Approximate values from a learned model for known or invented materials.

CoAu gate on HfO2 by ML-r2SCAN (remark: a learned potential made the glass) => rigid work of separation 0.8 J/m^2
Cs5U2S4ICl8 (space group C2/m, No. 12) by ML-r²SCAN+rVV10 => hole effective mass 10 m₀